Properties predicted by machine learning for possibly hypothetical materials.

With ML-DFT (r2SCAN), we obtain for YbAu2In (Fm-3m) a bulk modulus of 90 GPa.